Properties predicted by machine learning for materials that may not exist (not simulated directly).

Sr3NiNb2O9 in P-3m1 by ML-DFT-r2SCAN -> modulus of rigidity (G) 85 GPa
Na2MgSnSe4 in I-42m by ML-DFT-r2SCAN -> modulus of rigidity (G) 11.7 GPa